Surrogate-model predictions for known or invented materials.

According to ML-r2SCAN, Ti$_{4}$S in Ibam has a ΔE$_{f}$ of -0.63 eV per atom.
According to ML-r2SCAN+rVV10, Y$_{7}$CaSb$_{16}$ in I4/m has a ΔE$_{f}$ of -0.85 eV per atom.
According to ML-r2SCAN, HgInCl$_{6}$ in Cc has a ΔE$_{f}$ of -0.95 eV per atom.
According to ML-r2SCAN, SnIn$_{24}$Si$_{23}$O$_{72}$ in P312 has a ΔE$_{f}$ of -2.35 eV per atom.